Ba2TiO(PO4)2 (space group Cc), absolute temperature 300 K by ML-DFT (r2SCAN) → lattice contribution to thermal conductivity in the isotopically pure limit 1.8 W/m·K